MgNi₂O₃ (Pmmn) by ML-r2SCAN+U+rVV10 (remark: without LO-TO splitting) → highest optical phonon frequency at Γ 556 1/cm
amorphous Nb77La9Ti7Al7 oxide by ML-r2SCAN (remark: a learned potential made the glass) → εs 22.6
amorphous B74Ti26 oxynitride with 9% N by ML-r2SCAN+rVV10 (remark: a learned potential made the glass) → mass density ρm 2.52 g/cc
CuHg₂InS₄ (Pmn2₁), tin on the indium site (Sn_In) by ML-r2SCAN with HSE06 band edges (remark: further charges may be stable) → (0/1-) charge transition level above the VBM 0.96 eV